Learned estimates of DFT results for real and hypothetical materials (not first-principles results):

Crystal & Symmetry & Method & Remark & Result \\
\hline
interface of In₀.₇₅Ga₀.₂₅P with InAs₀.₅₆₂₅P₀.₄₃₇₅, pseudomorphic on In₀.₃₇₅Al₀.₆₂₅As(001) & - & ML-HSE06 with spin–orbit coupling & this method failed a lab check & hole barrier from the first layer into the second -0.4 eV \\
trigonal CsAlWO₃F₄ & P-31c & ML-r2SCAN+rVV10 & - & shear modulus 25 GPa \\